{"formula": "CsAl(SeO4)2", "sg": "P-3", "case": "(10-11) surface, from the bulk band edges", "xc": "ML-DFT-r2SCAN", "ionisation energy [eV]": 8.38}
{"formula": "monolayer arsenene on an Ir (100) electrode", "xc": "ML-r2SCAN+rVV10", "work of separation without relaxation [J/m²]": 2.55}
{"formula": "amorphous Si52Ta27Sc21 oxide", "xc": "ML-DFT-r2SCAN", "remark": "a learned potential made the glass", "energy of formation per atom [eV per atom]": -3.06}
{"formula": "tetragonal ZnIn₂SnP₄", "sg": "I4̄2m", "case": "zinc-site lithium (LiZn)", "xc": "ML-r2SCAN with HSE06 band edges", "remark": "further charges may be stable", "E(-1/0) - E_VBM [eV]": 0.02}